compound	functional	remark	electron Schottky barrier [eV]
Ni$_2$In deposited on AlSb(001)	ML-r2SCAN with HSE06 band edges	this method failed a lab check	0.94
VB on AlGaN2(0001)	ML-r2SCAN with HSE06 band edges	this method failed a lab check	1.40
Os deposited on β-Ga$_2$O$_3$(001)	ML-r2SCAN with HSE06 band edges	this method failed a lab check	1.08
ZrNi deposited on H-terminated diamond(111)	ML-r2SCAN with HSE06 band edges	this method failed a lab check	4.06
Pt$_2$Ga$_3$ deposited on AlN(10$\bar{1}$0)	ML-r2SCAN with HSE06 band edges	this method failed a lab check	2.95
Hf$_3$Rh$_5$ deposited on 6H-SiC(0001)	ML-r2SCAN with HSE06 band edges	this method failed a lab check	1.18
PdTe deposited on AlGaN$_2$(000$\bar{1}$)	ML-r2SCAN with HSE06 band edges	this method failed a lab check	2.89
Pd$_2$As deposited on ZnS(001)	ML-r2SCAN with HSE06 band edges	this method failed a lab check	1.83
PdGa$_5$ deposited on Ga$_2$AsSb(001)	ML-r2SCAN with HSE06 band edges	this method failed a lab check	0.21
Mo$_5$Si$_3$ deposited on GaN(0001)	ML-r2SCAN with HSE06 band edges	this method failed a lab check	1.02
Sc$_3$In deposited on InGaAs$_2$(001)	ML-r2SCAN with HSE06 band edges	this method failed a lab check	-0.34
Ag$_3$Sn deposited on 6H-SiC(000$\bar{1}$)	ML-r2SCAN with HSE06 band edges	this method failed a lab check	2.40
RhGa deposited on Si(100), with segregated Ge	ML-r2SCAN with HSE06 band edges	this method failed a lab check	0.62
Pt$_3$In deposited on BP(110)	ML-r2SCAN with HSE06 band edges	this method failed a lab check	1.28
NbPtSi deposited on Ga$_2$AsP(001)	ML-r2SCAN with HSE06 band edges	this method failed a lab check	1.12
TaNi$_3$ deposited on AlGaSb$_2$(110)	ML-r2SCAN with HSE06 band edges	this method failed a lab check	0.41
CoSi$_2$ deposited on ZnO(000$\bar{1}$)	ML-r2SCAN with HSE06 band edges	this method failed a lab check	-0.02
TiNiGa deposited on Si(111), with segregated Mo	ML-r2SCAN with HSE06 band edges	this method failed a lab check	0.37
ZrGa2 on β-Ga2O3(001)	ML-r2SCAN with HSE06 band edges	this method failed a lab check	0.01
Au$_5$Sn deposited on BeTe(110)	ML-r2SCAN with HSE06 band edges	this method failed a lab check	1.83
HfPt3 on AlN(10-10)	ML-r2SCAN with HSE06 band edges	this method failed a lab check	2.96
CaSi$_2$ deposited on BeTe(001)	ML-r2SCAN with HSE06 band edges	this method failed a lab check	1.39
Y$_5$Sn$_3$ deposited on ZnO(0001)	ML-r2SCAN with HSE06 band edges	this method failed a lab check	-0.50
Hf5Ge3 on AlAs(001)	ML-r2SCAN with HSE06 band edges	this method failed a lab check	0.77